Learned estimates of DFT results for possibly hypothetical materials (not first-principles results)

ML-r2SCAN run on solid solution of bismuth in tungsten at a temperature of 550 K finished: grain-boundary segregation free energy ΔG_seg = -2.3 eV
ML-r2SCAN run on solid solution of lithium in copper at a temperature of 750 K finished: grain-boundary segregation free energy ΔG_seg = -0.2 eV
ML-r2SCAN run on B in Mo at 700 K finished: grain-boundary segregation free energy ΔG_seg = -2.9 eV
ML-r2SCAN run on solid solution of lead in rhodium at a temperature of 900 K finished: grain-boundary segregation free energy ΔG_seg = -0.9 eV
ML-r2SCAN run on Se-doped hcp-Co at 700 K finished: grain-boundary segregation free energy ΔG_seg = -0.7 eV
ML-r2SCAN run on solid solution of aluminum in platinum at a temperature of 700 K finished: grain-boundary segregation free energy ΔG_seg = 0.0 eV
ML-r2SCAN run on Mg in Ag at 650 K finished: grain-boundary segregation free energy ΔG_seg = -0.1 eV
ML-r2SCAN run on solid solution of thallium in ruthenium at a temperature of 750 K finished: grain-boundary segregation free energy ΔG_seg = -1.0 eV
ML-r2SCAN run on solid solution of fluorine in titanium at a temperature of 550 K finished: grain-boundary segregation free energy ΔG_seg = -0.2 eV
ML-r2SCAN run on solid solution of sulfur in ruthenium at a temperature of 400 K finished: grain-boundary segregation free energy ΔG_seg = -1.7 eV
ML-r2SCAN run on Sc in Co at 600 K finished: grain-boundary segregation free energy ΔG_seg = -0.8 eV
ML-r2SCAN run on solid solution of calcium in ruthenium at a temperature of 700 K finished: grain-boundary segregation free energy ΔG_seg = -1.1 eV